About these data: all values are estimated by a machine-learned model of the named method and are neither calculated nor measured. Some random noise has been added.

As for the defect in diamond-cubic Ge (Fd-3m) made by adding Hf at an interstitial site to the dopant-decorated vacancy Bi4V (remark: all defects neutral), the binding energy of the added interstitial with estimated HSE06 comes out at 0.5 eV.
Estimated HSE06 predicts the binding energy (positive if they attract) (between neutral defects) for a cobalt interstitial next to a scandium substitutional on silicon in zinc-blende SiGe (chemically ordered alloy) to be about 1.2 eV.
With estimated HSE06, the trapping energy (energy released when the neutral cluster binds one more neutral interstitial) for H at an interstitial site attached to a vacancy with one Sb on neighbouring lattice sites in Si is 2.4 eV.
What does estimated HSE06 give for the E_bind (> 0 is attractive) for neutral defects of Sn on Si's site next to interstitial Ti in diamond cubic Si (Fd-3m)? about 0.5 eV.
Modelling a vacancy whose nearest neighbours include three B and one Te in Si-I with estimated HSE06, one finds that the overall cluster binding energy (all species neutral, positive when more stable than the fully separated parts) is 4.79 eV.
For reference, the estimated HSE06 complex binding energy for neutral pair from neutral constituents (> 0 is attractive) for the Cl-C pair (Cl_Ge–C_i) in diamond-cubic Ge (Fd-3m) is 2.2 eV.
This section concerns the vacancy-dopant cluster Al2SeV in Si, whose total binding energy (fully separated minus clustered, neutral charge states throughout) in estimated HSE06 is 5.2 eV.
If estimated HSE06 is used for a single Li interstitial bound to a monovacancy with one Bi substituted in its first shell in α-germanium, the resulting trap binding energy (last interstitial only, all species neutral, positive if trapped) is 1.5 eV.
Property: interstitial binding energy (relative to the existing neutral cluster and a distant neutral interstitial, positive if bound); system: the Mo interstitial held at the dopant-decorated vacancy Bi4V in diamond cubic Si; estimated HSE06 value: 0.4 eV.
When the defect in diamond cubic Si made by adding the W_i defect to a single B4V defect is treated with estimated HSE06, the attachment energy (one extra neutral interstitial joining a neutral cluster, positive if bound) is about 4.0 eV.
Turning to the Nb_i defect added to a complex of one vacancy and one Se on adjoining lattice sites in diamond cubic Si (Fd-3m, #227), the estimated HSE06 interstitial binding energy (relative to the existing neutral cluster and a distant neutral interstitial, positive if bound) amounts to about 3.12 eV.
The pair binding energy for neutral defects (energy released on pairing) obtained with estimated HSE06 for a H–Re defect pair (H$_\text{Si}$–Re$_\text{Si}$) in diamond cubic Si is 2.5 eV.
With the estimated HSE06 functional, the pairing energy (energy cost of separating the pair) for neutral defects for a pair made of a Sc dopant on a Ge site and Zr in an interstitial position in zinc-blende Si0.5Ge0.5 (an ordered alloy) works out to 1.72 eV.
